Learned estimates of DFT results for known or invented materials (not simulated directly)

monoclinic Ba5Ge7H6Se6S4 (P2_1) | ML-r²SCAN+rVV10 | electron effective mass m* 0.67 m0
orthorhombic Mg2Rh2O5 (Pbam) | ML-r2SCAN | electron effective mass m* 1.24 m0
hexagonal NaTb2Dy3SiSe11 (P6_3) | ML-r2SCAN | electron effective mass m* 0.96 m0
monoclinic BaV2SiO8 (C2/m) | ML-HSE06 with spin-orbit coupling where it matters, over all directions | electron effective mass m* 2.9 m0
monoclinic Mg2FeHfO6 (P2_1/c) | ML-r²SCAN+U | electron effective mass m* 1.79 m0
hexagonal Li3Sn2As3Se7O6 (P-6) | ML-r2SCAN | electron effective mass m* 0.49 m0
monoclinic RbPa2P3Cl6 (C2/m) | ML-r²SCAN+rVV10 | electron effective mass m* 14.1 m0
rhombohedral Fr18Cs4Mg3Au2Cl34 (R-3) | ML-r²SCAN+rVV10 | electron effective mass m* 13.1 m0